Surrogate-model predictions

compound; functional; remark; separation work [J/m^2]
P6/mmm TiB2(0001)/Pm-3m NbIr3(100); estimated r2SCAN+rVV10; -; 6.9
Pa-3 CuS2(100)/Im-3m Nb(100); estimated r2SCAN+rVV10; -; 5.1
Pm-3m SrHg(100)/P-3m1 La2O2S(01-11); estimated r2SCAN+rVV10; this method failed a lab check: work of separation; 0.9
Fdd2 PtF4(010)/R3m InSe(0001); estimated r2SCAN+rVV10; -; 0.4
Fm-3m RbBr(100)/Fm-3m KF(100); estimated r2SCAN+rVV10; -; 0.2
Fm-3m Co2FeAl(100)/P4/mmm NbIr(110); estimated r2SCAN+rVV10; -; 6.1
Pm-3m NiAl(110)/Cmmm Nb5B6(010); estimated r2SCAN+rVV10; -; 3.9
R-3m Bi(01-15) on P42/mnm TiO2(100); estimated r2SCAN+rVV10; this method failed a lab check: work of separation; 0.3